formula, space group, case, theory, result
GaMo2C, P6_3/mmc, "neutral C vacancy (V_C), C-rich", ML-r²SCAN, E_form 0.20 eV
single-layer α-In2Se3 (tetrahedral In down) in contact with Td-MoTe2, -, -, ML-r2SCAN+rVV10, unrelaxed interfacial cleavage energy 0.24 J m⁻²
"ScN(100) (Fm-3m) on top of Ba2ZrO4(001) (I4/mmm), lattice match 2", -, -, ML-r2SCAN+rVV10 with HSE06 band edges, valence band offset ΔE_v (positive if lower in the substrate) 2.45 eV
La2ScRhO6, P21/c, -, ML-HSE06, electronic contribution to the dielectric constant 4.99